Surrogate-model predictions

| compound | functional | remark | result |
|---|---|---|---|
| cubic TiIr3 (100) on an orthorhombic NiGe (001) substrate | ML-r²SCAN+rVV10 | - | work per unit area to separate the interface into two free surfaces 4.02 J/m² |
| MoSi2-type OsAl2 (001) on a TiO2 (100) [P42/mnm] substrate | ML-r²SCAN+rVV10 | - | work per unit area to separate the interface into two free surfaces 1.74 J/m² |
| CrB-type TaB (010) on a cubic GaAs (110) substrate | ML-r²SCAN+rVV10 | this method failed a lab check: work of separation | work per unit area to separate the interface into two free surfaces 3.1 J/m² |
| P21/m TiS3(001) on Fm-3m Na2Se(111) | ML-r²SCAN+rVV10 | - | work per unit area to separate the interface into two free surfaces 0.29 J/m² |
| hexagonal LaZn5 (10-10) on a CrB-type TaB (010) substrate | ML-r²SCAN+rVV10 | - | work per unit area to separate the interface into two free surfaces 3.85 J/m² |
| trigonal SrMg2N2 (0001) on a β-Li3Sb (111) substrate | ML-r²SCAN+rVV10 | - | work per unit area to separate the interface into two free surfaces 0.79 J/m² |
| Fm-3m Yb(111) on P63/mmc CuScO2(10-10) | ML-r²SCAN+rVV10 | this method failed a lab check: work of separation | work per unit area to separate the interface into two free surfaces 1.32 J/m² |
| Rh (111) on a litharge-type PbO (001) substrate | ML-r²SCAN+rVV10 | this method failed a lab check: a work of adhesion's change between two substrates | reversible work per unit area to separate the interface into two free surfaces 1.26 J/m² |